ML-r2SCAN gives the Cl impurity in Al at T = 600 K a Gibbs energy of GB segregation of -1.4 eV.
ML-r2SCAN gives the Re impurity in Al at T = 500 K a Gibbs energy of GB segregation of -0.3 eV.
ML-r2SCAN gives the H impurity in Al at T = 400 K a Gibbs energy of GB segregation of -0.2 eV.
ML-r2SCAN gives the Ga impurity in Ti at T = 800 K a Gibbs energy of GB segregation of -0.3 eV.
ML-r2SCAN predicts that the B impurity in Al at T = 800 K has a Gibbs energy of GB segregation of -0.8 eV.
ML-r2SCAN gives the Mo impurity in Ni at T = 750 K a Gibbs energy of GB segregation of -0.3 eV.
ML-r2SCAN gives the H impurity in Ti at T = 600 K a Gibbs energy of GB segregation of 0.0 eV.
ML-r2SCAN predicts that Sb in Rh at 400 K has a Gibbs energy of GB segregation of -0.7 eV.